formula, space group, functional, result
GaBiCaB2O7, "Cmm2, no. 35", ML-r2SCAN, elastic constant (C33) 296 GPa
Ti4La2O11, "C2/m, no. 12", ML-r2SCAN+SOC, conduction spin splitting 0.0 meV